# Surrogate-model predictions for materials that may not exist (not calculations)

ML-r2SCAN gives an isolated Te solute atom in calcium (space group Im3̄m) a solution enthalpy referenced to the pure solute element of -2.4 eV. ML-r2SCAN gives the Au-Zn-Zr compound Au₂Zn₄Zr (space group C2/m) a bulk modulus K of 116 GPa. ML-r²SCAN+rVV10 gives amorphous Si28As18Se54 (remark: a learned potential made the glass) an elastic modulus (E) of 15 GPa. ML-r2SCAN predicts that Mg3TaO2N2 (space group R-3m) has an estimated electronic band gap of 0.0 eV. ML-r²SCAN+rVV10 gives the Ni(111)/MoO₃(100) interface (remark: this method failed a lab check) an ideal work of separation of 1.1 J m-2. ML-PBE0 gives Bi₂SnO₅ (bismuth tin oxide) (space group Cmc2₁) a static ε_r of 32. ML-HSE06 predicts that InBiO₃ (indium bismuth oxide) (space group R3m) has an ε_inf of 4.6. ML-r2SCAN gives the (011̄5) surface of TiV₄N₃ (titanium vanadium nitride) (space group R3̄m) a surface energy per unit area of 2.1 J m-2. ML-RPBE gives the (0001) surface of CaHfNi₂Ge₂ (calcium hafnium nickel germanide) (space group P3̄m1) a RPBE adsorption energy of N of -0.2 eV. ML-r²SCAN+U gives Fe₈Ni₃TeO₁₈ (space group P3) a m_e* of 6 m_0. ML-r2SCAN gives the Sc-Rh-Cu-Zn compound ScRhCuZn (space group F4̄3m) a bulk modulus K of 139 GPa. ML-r2SCAN gives GeIr₂Se₆ (space group Pmma) a bulk modulus K of 60 GPa. ML-r2SCAN predicts that BiMnWO₆ (bismuth manganese tungsten oxide) (space group Cc) has a bulk modulus K of 96 GPa. ML-r2SCAN predicts that zinc magnesium zirconium oxide glass (Zn₀.₈₅Mg₀.₁Zr₀.₀₅O₁.₀₅) (remark: a learned potential made the glass) has a dielectric constant κ (static) of 13. ML-r²SCAN+rVV10 gives amorphous Hf76La15Sr9 oxide (remark: a learned potential made the glass) a mass density of 8.4 g cm⁻³. ML-r2SCAN predicts that the Ba-Sr-Pt compound Ba₆SrPt (space group R3̄m) has an estimated electronic band gap of 0.0 eV.